Estimates from a network trained on simulations for known or invented materials.

1. CsDyGeS4 (space group P212121, orthorhombic): ML-r²SCAN+rVV10 shifted to the HSE06 gap refractive index at 589 nm for light polarized along c 2.23
2. Bi2Mg6O9 (space group P-3, trigonal): ML-r2SCAN electron effective mass in the ab plane 0.75 m_0
3. V4O7 (space group P-1): ML-r²SCAN+U shifted to the HSE06 gap birefringence (λ = 589 nm) 0.83
4. InRhSe3 (space group Pnma): ML-r²SCAN+rVV10 largest frequency gap in the phonon band structure 4 1/cm
5. BaZnInGe2Au (space group I4/mmm, tetragonal): ML-r2SCAN elastic stiffness constant C44 25.3 GPa
6. Nb48Si15Sb (space group R-3m, rhombohedral): ML-r2SCAN volume per atom 17.1 A^3/atom
7. Cu5P6O24S (space group P1): ML-r²SCAN+U Js 0.041 T
8. KBeAs (space group C2/m, monoclinic): ML-r²SCAN+rVV10 shifted to the HSE06 gap absorption coefficient at 589 nm from direct transitions 0.0 per μm